Machine-learning estimates, not calculations

At the surrogate HSE level, Ga on Zr's site next to interstitial Ni in monoclinic ZrO2 (space group P21/c) (remark: shallow levels aren't counted) shows an ε(1+/0) − E_v of 2.43 eV.
According to ML-predicted HSE, W on Hf's site next to a vacancy of O in HfO2 (space group Pca21) (remark: shallow levels aren't counted) has an ε(3−/4−) − E_v of 5.22 eV.
According to ML-predicted HSE, a nearest-neighbor S_O–Cl_i pair in β-Ga2O3 (space group C2/m, monoclinic) (remark: shallow levels aren't counted) has an ε(0/1−) − E_v of 3.6 eV.
According to estimated HSE, a nearest-neighbor C_O–W_La pair in A-La2O3 (remark: shallow levels aren't counted) has an ε(3+/2+) − E_v of 2.67 eV.
At the estimated HSE level, a nearest-neighbor B_C–O_Si pair in 4H-SiC (space group P6_3mc, hexagonal) (remark: shallow levels aren't counted) shows an ε(0/1−) − E_v of 1.99 eV.